Properties predicted by machine learning for possibly hypothetical materials:

Calculations on a-N₀.₄B₀.₃H₀.₃ (2.117 g/cc) with ML-r2SCAN+rVV10 (remark: a learned potential made the glass) yield an energy of formation of -0.7 eV per atom.
Calculations on the Ba₄Fe₅SiAsTe₁₂ (01-3) surface (P1) with ML-r²SCAN yield a VBM depth below vacuum of 4.7 eV.
With ML-r2SCAN+rVV10 with HSE06 band edges, we obtain for a cubic TiN(100) contact on monoclinic Y₂MoO₆(010) (remark: this method failed a lab check) a Schottky barrier height for electrons of 0.3 eV.
With ML-r²SCAN, we obtain for Li₅NbFe₆O₁₂ (P4/nmm) a ΔEf of -1.9 eV per atom.